Machine-learning estimates, not calculations

HfSiO4 (I41/amd), B on Hf's site next to Mg on Si's site | ML-estimated HSE | complex binding energy (B_Hf[−] + Mg_Si[−] → (B_Hf-Mg_Si)[2−], isolated defects minus complex): 1.12 eV
rutile germanium(IV) oxide (P42/mnm, #136), boron–beryllium defect pair (B_Ge–Be_i) | estimated HSE | complex binding energy (B_Ge[−] + Be_i[2+] → (B_Ge-Be_i)[+], isolated defects minus complex): 1.87 eV